ML-r2SCAN+rVV10 predicts that glassy Ge33.3Zr2.1O52.3N12.3 (remark: a learned potential made the glass) has a mass density ρm of 4.18 g/cc. ML-r2SCAN+rVV10 predicts that glassy Hf17.8Si14.1Sc1.7O66.4 (remark: a learned potential made the glass) has a mass density ρm of 6.01 g/cc. ML-r2SCAN+rVV10 predicts that amorphous B41La23Cu22Al14 oxynitride with 42% N (remark: a learned potential made the glass) has a mass density ρm of 4.36 g/cc. ML-r2SCAN+rVV10 gives amorphous Si40Sc24Te36 (remark: a learned potential made the glass) a mass density ρm of 4.05 g/cc. ML-r2SCAN+rVV10 gives amorphous Fe65Lu35 oxynitride with 50% N (remark: a learned potential made the glass) a mass density ρm of 7.34 g/cc. ML-r2SCAN+rVV10 gives amorphous C41P30B18Al11 oxide (remark: a learned potential made the glass) a mass density ρm of 2.51 g/cc. ML-r2SCAN+rVV10 gives glassy W20.9La6.6O72.5 (remark: a learned potential made the glass) a mass density ρm of 5.83 g/cc. ML-r2SCAN gives non-crystalline MoCu (atomic ratio Mo:Cu = 53:47) (remark: a learned potential made the glass) a mass density ρm of 9.61 g/cc. ML-r2SCAN+rVV10 predicts that glassy Zr17Ti10.3Hf6O66.7 (remark: a learned potential made the glass) has a mass density ρm of 5.81 g/cc. ML-r2SCAN+rVV10 predicts that glassy Te17.4Ta13.7O68.9 (remark: a learned potential made the glass) has a mass density ρm of 6.39 g/cc. ML-r2SCAN predicts that amorphous Ni88Cu9B3 (remark: a learned potential made the glass) has a mass density ρm of 8.94 g/cc. ML-r2SCAN+rVV10 gives glassy Si15.4Hf10.1Y5.9Al3.5O65.1 (remark: a learned potential made the glass) a mass density ρm of 4.94 g/cc. ML-r2SCAN+rVV10 gives amorphous Bi72Zr22Hf6 oxide (remark: a learned potential made the glass) a mass density ρm of 7.87 g/cc. ML-r2SCAN+rVV10 predicts that amorphous As29Te29Ga42 (remark: a learned potential made the glass) has a mass density ρm of 5.30 g/cc. ML-r2SCAN+rVV10 gives glassy Si30.2Mg11.7O30.2N27.9 (remark: a learned potential made the glass) a mass density ρm of 2.84 g/cc. ML-r2SCAN+rVV10 gives amorphous Ge14S64Se22 (remark: a learned potential made the glass) a mass density ρm of 2.79 g/cc. ML-r2SCAN+rVV10 gives glassy Si18.7Mg15.9Ca6.1O59.3 (remark: a learned potential made the glass) a mass density ρm of 2.78 g/cc. ML-r2SCAN+rVV10 predicts that amorphous Si42Ba30B28 oxynitride with 41% N (remark: a learned potential made the glass) has a mass density ρm of 3.68 g/cc. ML-r2SCAN+rVV10 predicts that glassy SnSe (atomic ratio Sn:Se = 29:71) (remark: a learned potential made the glass) has a mass density ρm of 4.91 g/cc. ML-r2SCAN+rVV10 predicts that glassy Ge23.7Ti9.7O66.7 (remark: a learned potential made the glass) has a mass density ρm of 3.68 g/cc. ML-r2SCAN predicts that non-crystalline CoYP (atomic ratio Co:Y:P = 86:8:6) (remark: a learned potential made the glass) has a mass density ρm of 8.01 g/cc. ML-r2SCAN+rVV10 gives amorphous Si76Al14Ca10 oxide (remark: a learned potential made the glass) a mass density ρm of 2.38 g/cc. ML-r2SCAN predicts that non-crystalline FeCoB (atomic ratio Fe:Co:B = 45:30:25) (remark: a learned potential made the glass) has a mass density ρm of 7.63 g/cc. ML-r2SCAN+rVV10 predicts that amorphous Ta50Ag25Al16Hf9 oxide (remark: a learned potential made the glass) has a mass density ρm of 7.67 g/cc. ML-r2SCAN+rVV10 predicts that glassy Ta15.9Bi9Nb6.2O68.8 (remark: a learned potential made the glass) has a mass density ρm of 7.29 g/cc. ML-r2SCAN+rVV10 predicts that glassy LaSbSe (atomic ratio La:Sb:Se = 16:49:35) (remark: a learned potential made the glass) has a mass density ρm of 5.83 g/cc. ML-r2SCAN gives non-crystalline NiYB (atomic ratio Ni:Y:B = 74:8:18) (remark: a learned potential made the glass) a mass density ρm of 7.97 g/cc. ML-r2SCAN+rVV10 predicts that glassy Si22.1P8.4K3O66.6 (remark: a learned potential made the glass) has a mass density ρm of 2.30 g/cc. ML-r2SCAN+rVV10 predicts that amorphous Zr61Ta17Sc15Nb7 oxide (remark: a learned potential made the glass) has a mass density ρm of 5.79 g/cc. ML-r2SCAN+rVV10 predicts that glassy ZnAsSbSe (atomic ratio Zn:As:Sb:Se = 3:8:5:84) (remark: a learned potential made the glass) has a mass density ρm of 4.41 g/cc. ML-r2SCAN+rVV10 gives glassy Si16.6La16.2Sr4.9O62.3 (remark: a learned potential made the glass) a mass density ρm of 4.65 g/cc. ML-r2SCAN+rVV10 predicts that glassy Pb38.9Si7.4O53.7 (remark: a learned potential made the glass) has a mass density ρm of 7.52 g/cc.